Learned estimates of DFT results:

crystal & space group & case & method & remark & result \\
\hline
PdTiZr & P4/nmm & (100) surface plane & ML-r2SCAN+rVV10 & - & surface energy 2.30 J/m2 \\
PtS$_{2}$SeTe & P1 & (111) surface plane, from the bulk band edges & ML-HSE06 & - & valence band maximum below the vacuum level 5.60 eV \\
InSb(110)/BaSnO$_{3}$(110) heterojunction & - & - & ML-r2SCAN+rVV10 with HSE06 band edges & - & E$_{v}$(InSb) - E$_{v}$(BaSnO$_{3}$) 2.90 eV \\
ZrSe$_{3}$(001)/FeAs$_{2}$(001) heterojunction & - & - & ML-r2SCAN+rVV10 with HSE06 band edges & - & E$_{v}$(ZrSe$_{3}$) - E$_{v}$(FeAs$_{2}$) 0.06 eV \\
AsCr$_{8}$Sb$_{7}$Se$_{8}$ & P2$_{1}$3 & - & ML-r²SCAN & - & m$_{h}$* 1.02 m0 \\
ScCo on AlN(10$\bar{1}$0) & - & - & ML-r2SCAN with HSE06 band edges & this method failed a lab check & n-SBH 2.38 eV \\
P21 HfZrO4(001) [ferroelectric hafnia (100)] on P4/nmm SrTiN2(001) & - & - & ML-r2SCAN+rVV10 with HSE06 band edges & - & E$_{v}$(HfZrO$_{4}$) - E$_{v}$(SrTiN$_{2}$) -3.00 eV \\
Cu$_{2}$GaPd$_{3}$ & P$\bar{3}$m1 & - & ML-r²SCAN & - & formation energy -0.37 eV atom⁻¹ \\
In$_{0.25}$Ga$_{0.75}$As$_{0.6875}$Sb$_{0.3125}$/InAlAs (In content 68.75%) heterojunction on a (001) InP substrate & - & - & ML-HSE06 + spin-orbit coupling & this method failed a lab check & E$_{c}$(In$_{0.6875}$Al$_{0.3125}$As) - E$_{c}$(In$_{0.25}$Ga$_{0.75}$As$_{0.6875}$Sb$_{0.3125}$) 0.05 eV \\
Pd$_{3}$S(001)/ZrPtGe(100) & - & - & ML-r2SCAN+rVV10 & this method failed a lab check & work of separation W$_{sep}$ 3.84 J/m2 \\
CaNbVO6 & P312 & - & ML-r2SCANh & - & predicted E$_{gap}$ 3.43 eV \\
AuPd$_{14}$Sr & P4/mmm & - & ML-r²SCAN & - & bare plasma frequency ω$_{pl}$ 3.95 eV \\
Ge/In$_{0.5}$Al$_{0.125}$Ga$_{0.375}$As heterojunction on a (110) Si$_{0.75}$Ge$_{0.25}$ substrate & - & - & ML-HSE06 + spin-orbit coupling & this method failed a lab check & E$_{c}$(In$_{0.5}$Al$_{0.125}$Ga$_{0.375}$As) - E$_{c}$(Ge) -0.19 eV \\
C$_{2}$O$_{2}$ & Pbca & (001) surface plane & ML-RPBE & - & adsorption energy of atomic nitrogen at the GGA-RPBE level 2.40 eV \\
3C-SiC channel with a Sn$_{0.9}$Al$_{0.1}$O$_{1.95}$ dielectric & - & - & ML-r2SCAN with hybrid band edges & a learned potential made the glass; this method failed a lab check & conduction-band offset ΔE$_{c}$ (barrier for electrons) -1.26 eV \\
Ag$_{2}$BeS$_{2}$Se$_{2}$Si & Fmm2 & (010) surface plane, from the bulk band edges & ML-r²SCAN & - & valence band maximum below the vacuum level 5.74 eV \\
La$_{4}$Mn$_{3}$O$_{12}$Sc & P$\bar{1}$ & - & ML-r2SCAN+U & - & electron band mass 1.21 m0 \\
AlP/MgS on Zn0.4375Mg0.5625S(110) & - & - & ML-HSE06 + spin-orbit coupling & this method failed a lab check & E$_{c}$(MgS) - E$_{c}$(AlP) 0.52 eV \\
Ca$_{2}$FN & Fd$\bar{3}$m & - & ML-HSE06 & - & ion-clamped dielectric constant 3.81 \\
AgCl$_{4}$Hg & P2$_{1}$/c & calculated at 300 K & ML-r2SCAN+rVV10 & - & κ$_{lat}$ without phonon-isotope scattering 0.66 W/(m K) \\
Ac$_{2}$BaN$_{5}$Np & Immm & - & ML-HSE06+D3 & - & predicted E$_{gap}$ 1.43 eV \\
NaPrCd2S4 & P-3m1 & - & ML-r²SCAN & 4f levels left out & predicted E$_{gap}$ 2.24 eV \\
a-P–H (46 at.% P and 54 at.% H, mass density 1.923 g cm⁻³) & - & - & ML-r2SCAN+rVV10 & a learned potential made the glass & modulus of elasticity 45.6 GPa \\
amorphous Pb53Ba23Te13Bi11 oxide & - & - & ML-r2SCAN+rVV10 & a learned potential made the glass & density 7.13 g/cm3 \\